Neural-network predictions (not first-principles results)

Task: estimate the ML-r²SCAN+rVV10 with HSE06 band edges result for P-3m1 Sb2Te(0001) on I4/mmm Ba4As2O(110) (remark: this method failed a lab check).
Answer: Schottky barrier Φ_n 1.06 eV

Task: estimate the ML-r2SCAN result for a dilute In dopant in hexagonal Ti (#194).
Answer: heat of solution with respect to the pure elemental solute -0.63 eV

Task: estimate the ML-r2SCAN result for rhombohedral S6O18 (#148) (temperature: 300).
Answer: κ_L (avg., isotopically pure, 300 K, r2SCAN-BTE) 2.41 W/m·K

Task: estimate the ML-r2SCAN result for the (1 0 1) facet of monoclinic Zn2SbAs2P (#4).
Answer: ionization potential (IP) 5.00 eV

Task: estimate the ML-r2SCAN result for cubic In3TbP4 (#215).
Answer: average linear thermal expansivity at T = 300 K 4.4 ppm/K

Task: estimate the ML-r²SCAN+rVV10 with HSE06 band edges result for the SrS(100) [Fm-3m]/P(010) [Cmce] heterojunction.
Answer: hole barrier from the film into the substrate -0.85 eV

Task: estimate the ML-PBEsol result for orthorhombic TiNb5NiWO6 (#25).
Answer: intrinsic resistivity at 300 K 47 uOhm cm

Q: What does ML-r²SCAN+rVV10 give for the MgBr2(0001) [P-3m1]/MgBe2N2(10-11) [P-3m1] interface (remark: this method failed a lab check)?
A: The interfacial work of separation is 0.24 J/m².

Q: What does ML-r²SCAN and HSE06 give for cubic La3BiSe3 (#198)?
A: The static dielectric constant is 23.1.

Task: estimate the ML-r²SCAN with hybrid band edges result for amorphous Ta0.7Ca0.3O2.05 on monolayer WSe2 (remark: a learned potential made the glass; this method failed a lab check).
Answer: conduction-edge offset (insulator relative to the semiconductor) 1.07 eV

Task: estimate the ML-r2SCAN result for rhombohedral Na3ZnCd2H9 (#166) (temperature: 300).
Answer: κ_L (avg., isotopically pure, 300 K, r2SCAN-BTE) 1.77 W/m·K

Task: estimate the ML model of a dielectric-dependent hybrid + SOC result for PbHfO3/SrZrO3, coherently strained to (001)-oriented SrSnO3 (remark: this method failed a lab check).
Answer: hole barrier from the first layer into the second layer 1.31 eV

Task: estimate the ML-r²SCAN+rVV10 result for amorphous Sb21In3Te76 (remark: a learned potential made the glass).
Answer: formation energy relative to the pure elements 0.02 eV/atom

Q: What does ML-r2SCAN give for tetragonal V5GaSb2 (#140)?
A: The free-carrier plasma frequency is 1.79 eV.

Q: What does an ML model of a dielectric-dependent hybrid + SOC give for SrGeO3/PbSnO3, coherently strained to (001)-oriented LaAl0.5In0.5O3 (remark: this method failed a lab check)?
A: The electron barrier from the first layer into the second layer is 1.42 eV.

Task: estimate the ML-r²SCAN+rVV10 with HSE06 band edges result for a ScPt(110) [Pm-3m]/YF3(010) [Pnma] Schottky contact (remark: this method failed a lab check).
Answer: Schottky barrier Φ_n 2.93 eV